| formula | symmetry | system | method | remark | result |
|---|---|---|---|---|---|
| HfMoS4 | Cmm2, #35 | S_i, at the chemical potential limit most favorable to the defect | ML-r2SCAN+rVV10 with HSE06 band edges | further charges may be stable | formation energy with Fermi level in mid gap 1.74 eV |
| WMoSe2S2 | P-6m2 | Re on Mo's site | ML-r2SCAN+rVV10 with HSE06 band edges | further charges may be stable | transition level above valence band (+1/0) 1.04 eV |
| Li2CaUSe4 | P2/m, #10 | vanadium replacing U | ML-hybrid DFT (HSE06) | further charges may be stable | transition level above valence band (+1/0) 0.02 eV |
| bilayer GaSnTe | - | - | ML-r2SCAN+rVV10 | this method failed a lab check | work of separation 0.243 J/m² |
| HfTi2O5 | Cc, #9 | - | ML-r2SCAN+U, with HSE06's ε∞ | - | static permittivity 18.1 |
| monoclinic PbTi3O7(100) covered by cubic LaAlO3(110) | - | - | ML-r2SCAN+rVV10 | this method failed a lab check | work of separation 1.11 J/m² |
| Sr2BiTaO6 | C2/m | (100) surface, from the bulk band edges | ML-DFT (r2SCAN) | - | ionization energy 4.29 eV |
| TiN(001)/X2 oxyorthosilicate-structured Y2SiO5(−111) | - | - | ML-r2SCAN+rVV10 | this method failed a lab check | work of separation 1.16 J/m² |